All results below come from a machine-learned surrogate that estimates what the named method would give; none is a calculation or measurement. Some random noise has been added.

The surrogate r2SCAN segregation energy per atom (most stable interface position minus a position inside the semiconductor) for interstitial Zn at the interface that SiGe(001) forms with Sr5Ge3 (remark: an idealized interface) is -2.2 eV.
Surrogate r2SCAN | vanadium at an interstitial site at the interface of amorphous Y0.6B0.4O1.5 on Si(001) (remark: an idealized interface; a learned potential made the glass) | interface segregation energy (referenced to the dopant inside the semiconductor, negative if the best interface site attracts it) | -0.1 eV
For the Ag_i defect at the interface that Si(001) forms with Ti3Sb (remark: an idealized interface), the surrogate r2SCAN dopant segregation energy is -1.6 eV.
This section concerns the Cu_i defect at the boundary between Ge(111) and a film of Lu3Si5 (remark: an idealized interface), whose segregation energy (dopant energy at the best interface site minus that inside the semiconductor) in surrogate r2SCAN is about -1.5 eV.
The surrogate r2SCAN functional places the interface segregation energy for TaMoN on Ge(001) with the Nb_i defect at the interface (remark: an idealized interface) at about -3.6 eV.
Method: surrogate r2SCAN; property: segregation energy; structure: VN on Si(001) with a single vanadium interstitial at the interface (remark: an idealized interface); value: about -2.4 eV.
The surrogate r2SCAN result for the energy of segregation (dopant at the optimal interface site minus dopant in the semiconductor) of an interface between V3Pd and Si(111) containing Fe at an interstitial site (remark: an idealized interface) is about -2.82 eV.
Estimated solute segregation energy (energy with the dopant at its preferred interface site less that with it in the semiconductor) for the Bi-on-Si substitution at the boundary between SiGe(001) and a film of Ru (remark: an idealized interface) (surrogate r2SCAN): -0.3 eV.
Modelling an interface between Ru2Si (Co2Si type) and SiGe(001) containing Al at a site normally held by Si (remark: an idealized interface) with surrogate r2SCAN, one finds that the dopant segregation energy is -1.07 eV.
Based on surrogate r2SCAN, the dopant segregation energy (best interface site relative to the semiconductor interior, negative if the interface is preferred) for an extra S atom between lattice sites at the boundary between Si(110) and a film of V (remark: an idealized interface) is estimated at about -1.56 eV.
For substitutional N on the Si site at the interface between LaB6 and Si(111) (remark: an idealized interface), the surrogate r2SCAN interface segregation energy is -2.64 eV.
The surrogate r2SCAN number for the segregation energy (negative when the best interface site is more stable than a site inside the semiconductor) of the Ni interstitial at the boundary between Si(001) and a film of amorphous Sc0.6La0.4O1.5 (remark: an idealized interface; a learned potential made the glass) is -0.2 eV.
Property: bulk-to-interface transfer energy (dopant energy at the best interface site minus that in the semiconductor); system: the Co interstitial at the buried interface of BaGe6-covered Si(110) (remark: an idealized interface); surrogate r2SCAN value: -1.0 eV.
We report the surrogate r2SCAN best-site segregation energy for Se on a host lattice site at the junction of Re and Si(111) (remark: an idealized interface) as about -1.9 eV.
Checked the surrogate r2SCAN segregation energy (negative when the best interface site is more stable than a site inside the semiconductor) for the amorphous Tm0.7Al0.3O0.91N0.39/SiGe3(001) interface with Sn on the Si sublattice (remark: an idealized interface; a learned potential made the glass) and got about -0.5 eV.
The surrogate r2SCAN result for the segregation energy of substitutional B at the interface of LaGe (relaxed from COD 7222537) on Si(001) (remark: an idealized interface) is about -0.8 eV.
Our surrogate r2SCAN estimate of the segregation energy (best interface site versus semiconductor bulk, negative values favour pile-up) for the Ru/Si(110) interface with Ga on a host lattice site (remark: an idealized interface) is -0.63 eV.
Modelling the Mn_i defect at the plane of contact between ZrSi2 and Ge(110) (remark: an idealized interface) with surrogate r2SCAN, one finds that the segregation energy (negative when the best interface site is more stable than a site inside the semiconductor) is about -4.4 eV.
